Estimates, from a fitted model

For each compound: ML-estimated thermal conductivity λ [W/(cm K)]; ML-estimated bulk modulus [gigapascals]
HGe₂Se₂ | 0.020 17
ClBr | 0.012 7.5
Cs₃Ca₃Mg₂F₁₃ | 0.014 47
CoSi3 | 0.22 140
YbCd₂Bi₂ | 0.020 43
LiY₀.₁₂Lu₀.₈₈F₄ | 0.040 90
MgSiN₂Yb₀.₀₂S₀.₀₀₀₆O₀.₀₂₉₄ | 0.19 180
MgSnO₃ | 0.11 160